Machine-learning estimates, not calculations

At the ML-HSE level, a chlorine–fluorine defect pair (Cl<sub>i</sub>–F<sub>i</sub>) in 4H-SiC (space group P6<sub>3</sub>mc, #186) shows a binding energy of the complex ((Cl<sub>i</sub>-F<sub>i</sub>)<sup>-2</sup> from Cl<sub>i</sub><sup>-1</sup> + F<sub>i</sub><sup>-1</sup>, energy released on pairing) of 0.27 eV.

According to ML-estimated HSE, Cu on Hf's site next to Si on Hf's site in HfO2 (space group Pca21) (remark: shallow levels aren't counted) has a (+1/0) charge transition level above the VBM of 0.76 eV.

At the ML-HSE level, a phosphorus–sodium defect pair (P<sub>C</sub>–Na<sub>i</sub>) in diamond (C) (remark: shallow levels aren't counted) shows a (+1/0) charge transition level above the VBM of 4.11 eV.

At the surrogate HSE level, S on O's site next to a vacancy of O in α-quartz GeO2 (space group P3121) shows a binding energy of the complex (neutral pair from neutral constituents, energy released on pairing) of 0.4 eV.